Surrogate-model predictions

We ran ML-predicted hybrid DFT (HSE06) on the complex formed by N at the Te position and N at the Te position (N<sub>Te</sub>–N<sub>Te</sub>) in CdTe and found that its binding energy (positive if they attract) (between neutral defects) is -0.34 eV.
We ran surrogate hybrid DFT (HSE06) on the complex formed by Mg at the Al position and Sc at the Al position (Mg<sub>Al</sub>–Sc<sub>Al</sub>) in AlN and found that its binding energy (positive if they attract) (Fermi level at the valence band's top) is 0.04 eV.
We ran ML-estimated hybrid DFT (HSE06) on the complex formed by F at the O position and interstitial Cu (F<sub>O</sub>–Cu<sub>i</sub>) in quartz (SiO<sub>2</sub>) [P3<sub>2</sub>21] and found that its binding energy (positive if they attract) (F_O(+1) + Cu_i(+2) → F_O–Cu_i(+3)) is -1.83 eV.
We ran surrogate hybrid DFT (HSE06) on C on Mg's site next to Zr on Mg's site in MgO [Fm-3m] and found that its binding energy (positive if they attract) (C_Mg(-3) + Zr_Mg(0) → C_Mg–Zr_Mg(-3)) is 3.2 eV.